These calculated values have been blurred a little, so none is exact

At the approximate r²SCAN level, Cu hopping between interstitial positions in lanthanum aluminate (LaAlO3) [No. 167] (rhombohedral, charge state +1) shows an E_mig for 3D diffusion of 1.31 eV. At the approximate r²SCAN level, Fe migration by the vacancy mechanism in BAs [F-43m] (zinc-blende, on B's site, paired with a vacancy of B, charge -3, unpaired electrons: 1) (remark: If the spin changes on the way, to 3 unpaired electrons, the barrier in r2SCAN could be as low as 2.51 eV; In HSE06 the form with 3 unpaired electrons is 0.38 eV lower, and its own barrier is 2.86 eV; In r2SCAN, in the smaller cell, this record's own spin lies at only 2.30 eV at the highest saddle of the path with 3 unpaired electrons) shows an E_mig for 3D diffusion of 2.93 eV. According to approximate HSE, Sb migration by the interstitial mechanism in CdTe [F-43m] (zinc-blende, charge +3) has an E_mig for 3D diffusion of 0.64 eV. According to approximate r²SCAN, vacancy-mediated Sc diffusion on the In sublattice in indium phosphide (InP) [No. 216] (zinc-blende, charge state -3) has an E_mig for 3D diffusion of 1.14 eV. According to approximate r²SCAN, Pt hopping between interstitial positions in calcium fluoride (CaF2) [No. 225] (fluorite-type, charge state +2) has an E_mig for 3D diffusion of 2.3 eV. According to approximate r²SCAN, vacancy-mediated N diffusion on the As sublattice in aluminum arsenide (AlAs) [No. 216] (zinc-blende, charge state +1) has an E_mig for 3D diffusion of 3.59 eV. At the approximate r²SCAN level, Fe hopping between interstitial positions in gallium arsenide (GaAs) [No. 216] (zinc-blende, charge state +1, unpaired electrons: 3) (remark: The search reached its limit of time before it had tried every likely hop, so a lower path is likelier than usual) shows an E_mig for 3D diffusion of 0.43 eV. At the approximate r²SCAN level, Ca hopping between interstitial positions in aluminum nitride (AlN) [No. 186] (wurtzite, charge state +2) shows a ΔE_m for migration in the (0 0 1) plane of 1.08 eV. At the approximate HSE level, In hopping between interstitial positions in zirconium silicate (ZrSiO4) [No. 141] (zircon-type, charge state +1) shows an E_mig along [0 0 1] of 0.16 eV. According to approximate HSE, Ca migration by the interstitial mechanism in SnO2 [P42/mnm] (rutile, charge +2) has an E_mig along [0 0 1] of 0.84 eV. According to approximate r²SCAN, Br migration by the interstitial mechanism in ZnO [P63mc] (wurtzite, charge -1) has an E_mig for 3D diffusion of 1.31 eV. At the approximate r²SCAN level, Ge hopping between interstitial positions in tin monoxide (SnO) [No. 129] (tetragonal, charge state 0) shows a ΔE_m for migration in the (0 0 1) plane of 0.66 eV.